In2Au5Ge (space group P1) was studied in ML-r²SCAN, where its estimated electronic band gap equals 0.00 eV.